Y8Te3Se6O3 (P4/nnc) | ML-r²SCAN shifted to the HSE06 gap+SOC | refractive index n_c at 589 nm: 2.96
TiMn₃CaBa₃O₁₂ (Pma2, No. 28) | ML-r²SCAN+U shifted to the HSE06 gap | refractive index n_c at 589 nm: 2.65
Pb₄CdCs₈F₁₈ (Cm, No. 8) | ML-r²SCAN shifted to the HSE06 gap | refractive index n_c at 589 nm: 1.64
ZnCdTeS (I2₁2₁2₁, No. 24) | ML-r²SCAN+rVV10 shifted to the HSE06 gap | refractive index n_c at 589 nm: 2.78
MgCo2Cd2Te5 (I-4m2) | ML-r²SCAN+rVV10 shifted to the HSE06 gap | refractive index n_c at 589 nm: 2.96
Ca4Ni3H14 (P-62m) | ML-r²SCAN shifted to the HSE06 gap | refractive index n_c at 589 nm: 2.86
LuGdCaGeH₄ (P-1, No. 2) | ML-r²SCAN shifted to the HSE06 gap | refractive index n_c at 589 nm: 3.70
ZrVAs₃O₁₂ (R3c, No. 161) | ML-r²SCAN shifted to the HSE06 gap | refractive index n_c at 589 nm: 2.00